Properties predicted by machine learning for materials that may not exist:

Task: estimate the ML-r2SCAN with HSE06 band edges result for Sb vacancy in BaLaSbO6 (space group P-31c) (remark: further charges may be stable).
Answer: (+1/0) thermodynamic transition level above the valence band edge 1.80 eV

Task: estimate the ML-HSE06 result for a Zr-for-Y substitution in YZn3N3 (yttrium zinc nitride) (space group P63/mmc) (remark: further charges may be stable).
Answer: (+1/0) thermodynamic transition level above the valence band edge 1.84 eV

Q: What does ML-r2SCAN+rVV10 with HSE06 band edges give for a Nb-for-Sb substitution in Ba3Sr3Sb2N2 (space group P63/mmc) (remark: further charges may be stable)?
A: The (+1/0) thermodynamic transition level above the valence band edge is 0.65 eV.

Q: What does ML-r2SCAN with HSE06 band edges give for a F-for-O substitution in RaMg2O3 (radium magnesium oxide) (space group Immm) (remark: further charges may be stable)?
A: The (+1/0) thermodynamic transition level above the valence band edge is 4.55 eV.

Task: estimate the ML-HSE06 result for an In-for-Cd substitution in CdSiAs2 (space group I-42d) (remark: further charges may be stable).
Answer: (+1/0) thermodynamic transition level above the valence band edge 1.47 eV

Q: What does ML-r2SCAN with HSE06 band edges give for Cr on Ga's site in GaAlO3 (space group C2/m) (remark: further charges may be stable)?
A: The (+1/0) thermodynamic transition level above the valence band edge is 2.84 eV.

Task: estimate the ML-r2SCAN with HSE06 band edges result for Sb on O's site in Cs2UO2(As2O7) (space group Pmmn) (remark: further charges may be stable).
Answer: (+1/0) thermodynamic transition level above the valence band edge 2.52 eV

Task: estimate the ML-HSE06 result for Te on the S site in Bi3TeNS2 (space group C2/m) (remark: further charges may be stable).
Answer: (+1/0) thermodynamic transition level above the valence band edge 0.16 eV